Compound & Theory & Remark & Static dielectric constant ε0 \\
\hline
non-crystalline SiBOxNy (Si:B = 75:25, O:N = 80:20) & ML-r²SCAN & a learned potential made the glass & 4.31 \\